Machine-learning estimates for real and hypothetical materials (not first-principles results).

With ML-r2SCAN with HSE06's shift, we obtain for melt-quenched amorphous La₀.₃₈Al₀.₃₇Hf₀.₂₅O₁.₆₂₅ (remark: a learned potential made the glass; this method failed a lab check) a predicted Tauc bandgap E_g of 5.68 eV.
With ML-r2SCAN with HSE06's shift, we obtain for amorphous Si56Zr44 oxynitride with 36% N (remark: a learned potential made the glass; this method failed a lab check) a predicted Tauc bandgap E_g of 3.80 eV.
Calculations on melt-quenched amorphous Ge₀.₂₆As₀.₂₈Te₀.₁₄Se₀.₃₂ with ML-r2SCAN with HSE06's shift (remark: a learned potential made the glass; this method failed a lab check) yield a predicted Tauc bandgap E_g of 0.94 eV.
With ML-r2SCAN with HSE06's shift, we obtain for melt-quenched amorphous Al₀.₃₆Hf₀.₃₅Ti₀.₂₉O₁.₈₂ (remark: a learned potential made the glass; this method failed a lab check) a predicted Tauc bandgap E_g of 4.31 eV.
Calculations on melt-quenched amorphous Si₀.₃₇Hf₀.₃₂Lu₀.₃₁O₁.₈₄₅ with ML-r2SCAN with HSE06's shift (remark: a learned potential made the glass; this method failed a lab check) yield a predicted Tauc bandgap E_g of 5.91 eV.
With ML-r2SCAN with HSE06's shift, we obtain for melt-quenched amorphous Si₀.₁As₀.₃₁Sb₀.₀₆Te₀.₅₃ (remark: a learned potential made the glass; this method failed a lab check) a predicted Tauc bandgap E_g of 0.80 eV.
Calculations on melt-quenched amorphous B₀.₄₆Y₀.₄₅Al₀.₀₉O₁.₅ with ML-r2SCAN with HSE06's shift (remark: a learned potential made the glass; this method failed a lab check) yield a predicted Tauc bandgap E_g of 6.32 eV.
With ML-r2SCAN with HSE06's shift, we obtain for melt-quenched amorphous Hf₀.₆₇Si₀.₁₇Y₀.₁₆O₁.₉₂ (remark: a learned potential made the glass; this method failed a lab check) a predicted Tauc bandgap E_g of 5.66 eV.
With ML-r2SCAN with HSE06's shift, we obtain for melt-quenched amorphous La₀.₅₇Al₀.₃₆Ta₀.₀₇O₁.₅₇ (remark: a learned potential made the glass; this method failed a lab check) a predicted Tauc bandgap E_g of 5.37 eV.
With ML-r2SCAN with HSE06's shift, we obtain for amorphous Ag19Na8Sb8Te65 (remark: a learned potential made the glass; this method failed a lab check) a predicted Tauc bandgap E_g of 0.46 eV.
Calculations on melt-quenched amorphous As₀.₀₉Te₀.₃S₀.₆₁ with ML-r2SCAN with HSE06's shift (remark: a learned potential made the glass; this method failed a lab check) yield a predicted Tauc bandgap E_g of 1.04 eV.
With ML-r2SCAN with HSE06's shift, we obtain for melt-quenched amorphous silicon yttrium aluminum oxynitride (Y/(Si+Y+Al) = 0.07, Al/(Si+Y+Al) = 0.03, N/(N+O) = 0.54) (remark: a learned potential made the glass; this method failed a lab check) a predicted Tauc bandgap E_g of 4.82 eV.